ML estimates for real and hypothetical materials (not first-principles results)

| Compound | Symmetry | Theory | Result |
|---|---|---|---|
| CaYbHfAsO7 | Imma | ML-r2SCAN meta-GGA | bulk modulus B0 186 GPa |
| K2GdYTe4 | P-3m1 | ML-r²SCAN+rVV10 | effective mass (holes) 0.6 m_e |